Approximate values from a learned model for real and hypothetical materials:

triclinic Sc2HfO5(010) surface (space group P1)
functional: ML-DFT (r2SCAN)
surface energy γ: 1.26 J/m²

R-3c Ti2O3(0001) on P3221 SiO2(10-11), fit 2
functional: ML-r2SCAN+rVV10
remark: this method failed a lab check
ideal work of separation (W_sep): 2.72 J/m²